Output of a DFT surrogate for known or invented materials

Compound & Symmetry & Functional & Result \\
\hline
monoclinic CsNaAsPO$_6$ & C2/m & ML-DFT (r2SCAN) & shear modulus 16.5 GPa \\
Be (0001) deposited on ScPO$_4$ (100) (zircon structure) & - & ML-r²SCAN+rVV10 with HSE06 band edges & electron barrier height 2.25 eV \\